Estimated by a model fitted to DFT

hexagonal ScTe (10-10) grown on L21 Co2FeSi (111) was studied in ML-r2SCAN+rVV10, where its interfacial work of separation equals 2.12 J/m2.
cementite-type Cr3C (011) grown on B2 TlCl (110) was studied in ML-r2SCAN+rVV10 (remark: this method failed a lab check: work of separation), where its interfacial work of separation equals 1.48 J/m2.
Within ML-r2SCAN+rVV10, cubic Ir (110) grown on orthorhombic BaCO3 (001) (remark: this method failed a lab check: work of separation) is found to have an interfacial work of separation of 0.58 J/m2.
Within ML-r2SCAN+rVV10, I4/mmm ZrH2(101) on P63/mmc AgAlO2(10-10) (remark: this method failed a lab check: work of separation) is found to have an interfacial work of separation of 1.56 J/m2.
Within ML-r2SCAN+rVV10, NaCl-type NdTe (100) grown on cubic ZrB12 (100) is found to have an interfacial work of separation of 1.96 J/m2.
CuPd (110) on a PdSi (111) substrate was studied in ML-r2SCAN+rVV10 (remark: this method has passed no lab check, and failed one on pairs that react), where its interfacial work of separation equals 3.12 J/m2.
Within ML-r2SCAN+rVV10, NaCl-type PaN (100) grown on tetragonal Ag2BaGeS4 (001) (remark: this method failed a lab check: work of separation) is found to have an interfacial work of separation of 1.74 J/m2.
Within ML-r2SCAN+rVV10, cubic BaSnO3 (110) grown on cubic CsF (100) is found to have an interfacial work of separation of 0.5 J/m2.
Within ML-r2SCAN+rVV10, R-3 Pd20Te7(01-12) on P21/c Ca3WO6(10-1) (remark: this method failed a lab check: work of separation) is found to have an interfacial work of separation of 0.96 J/m2.
Within ML-r2SCAN+rVV10, hexagonal MgB2 (10-11) grown on MAX-phase Zr2InN (10-10) is found to have an interfacial work of separation of 1.66 J/m2.
Cu3Au-type NbIr3 (110) grown on cubic Co2MnSi (110) was studied in ML-r2SCAN+rVV10, where its interfacial work of separation equals 5.17 J/m2.
P21/c PrCuS2(001) on Pnnm CaBr2(100) was studied in ML-r2SCAN+rVV10, where its interfacial work of separation equals 0.56 J/m2.
Within ML-r2SCAN+rVV10, Ir (001) on a Si-terminated RuSi (111) substrate (remark: this method has passed no lab check, and failed one on pairs that react) is found to have an interfacial work of separation of 4.87 J/m2.
orthorhombic GdAlO3 (110) grown on rhombohedral Ga2O3 (10-11) was studied in ML-r2SCAN+rVV10, where its interfacial work of separation equals 2.24 J/m2.
orthorhombic Cr3C2 (101) grown on cubic AlAs (110) was studied in ML-r2SCAN+rVV10 (remark: this method failed a lab check: work of separation), where its interfacial work of separation equals 2.27 J/m2.
Within ML-r2SCAN+rVV10, orthorhombic Pd7Se4 (110) grown on loellingite FeAs2 (001) (remark: this method failed a lab check: work of separation) is found to have an interfacial work of separation of 2.3 J/m2.
Within ML-r2SCAN+rVV10, cubic ZrN (100) grown on cubic AgBr (100) (remark: this method failed a lab check: work of separation) is found to have an interfacial work of separation of 1.21 J/m2.
Within ML-r2SCAN+rVV10, cubic FeCo (110) grown on hexagonal InGaO3 (0001) (remark: this method failed a lab check: work of separation) is found to have an interfacial work of separation of 2.19 J/m2.
Within ML-r2SCAN+rVV10, cubic AlAs (110) grown on cubic PbTiO3 (100) is found to have an interfacial work of separation of 1.22 J/m2.
Within ML-r2SCAN+rVV10, orthorhombic RuB2 (001) grown on orthorhombic V2B3 (010) is found to have an interfacial work of separation of 5.15 J/m2.
Within ML-r2SCAN+rVV10, MAX-phase V2GaC (0001) grown on α-Ta (110) is found to have an interfacial work of separation of 5.39 J/m2.
Within ML-r2SCAN+rVV10, P6/mmm SrPd5(11-21) on P21/m ZrTe3(001) is found to have an interfacial work of separation of 1.56 J/m2.
Fd-3m LuRh2(111) on P63/mmc Ti2InN(0001) was studied in ML-r2SCAN+rVV10, where its interfacial work of separation equals 5.43 J/m2.
hexagonal Ti2InN (0001) grown on rhombohedral Ti8C5 (01-15) was studied in ML-r2SCAN+rVV10, where its interfacial work of separation equals 4.04 J/m2.